At the ML-r2SCAN+rVV10 with HSE06 band edges level, the CuPd(110)–TiO2-terminated SrTiO3(001) interface shows an electron Schottky barrier of 0.54 eV.
At the ML-r2SCAN+rVV10 with HSE06 band edges level, the CuAu(101)–PbWO4(001) interface shows an electron Schottky barrier of 1.54 eV.
According to ML-r2SCAN+rVV10 with HSE06 band edges, the Ag(111)–YF3(010) interface has an electron Schottky barrier of 3.78 eV.
At the ML-r2SCAN+rVV10 with HSE06 band edges level, the Al(111)–La-terminated La2SiO5(010) interface shows an electron Schottky barrier of 1.71 eV.